Estimates for ideal, clean interfaces

cubic lanthanum(111)/tetragonal CuAu(101) interface by estimated r2SCAN+rVV10 -> work of separation 2.76 J/m²
I41/amd TiO2(112) on R-3c NdAlO3(01-12) by estimated r2SCAN+rVV10 -> work of separation 1.93 J/m²